ML-DFT-r2SCAN gives Bi solute in Rh at 650 K a Gibbs energy of GB segregation of -0.93 eV.

ML-r2SCAN+U gives SiMo3(PO4)6 (P1, no. 1) a CBM effective mass of 12.9 m₀.

ML-DFT-HSE06 gives a H interstitial defect in HgCd2Te3 (Cmc21, no. 36) (remark: further charges may be stable) a trap level E_t − E_v (+/0) of 1.05 eV.

ML-r2SCAN+rVV10 predicts that a hexagonal TaB2 (10-12)/cubic C (110) stack, fit 3 (remark: this method failed a lab check) has a work of separation of 4.51 J/m2.